According to ML-r²SCAN, CoBe2 [I4/mmm] has a bulk modulus of 169 GPa.

According to ML-r²SCAN, Ti3AlTl12WO17 [Cc] (absolute temperature 300 K) has an isotopically pure lattice thermal conductivity of 0.6 W/(m K).

At the ML-r²SCAN level, BaYbPbO4 [R3m] (temperature: 300) shows a mean lattice thermal conductivity with one isotope of each element at 300 K by the Boltzmann equation in r2SCAN of 2.2 W/(m K).

At the ML model of a dielectric-dependent hybrid + SOC level, the KTa0.25Nb0.75O3–Sr0.5Pb0.5Zr0.25Sn0.75O3 heterointerface, pseudomorphic on Ba0.5Pb0.5Zr0.5Ti0.5O3(001) (remark: this method failed a lab check) shows a hole barrier from the first layer into the second of -0.3 eV.